Machine-learning estimates for real and hypothetical materials (not calculations):

* double-layer PdSeS: ML-r2SCAN+rVV10 (remark: this method failed a lab check) interlayer separation energy 0.41 J m-2
* bilayer InSe (group 194): ML-r2SCAN+rVV10 (remark: this method failed a lab check) interlayer separation energy 0.24 J m-2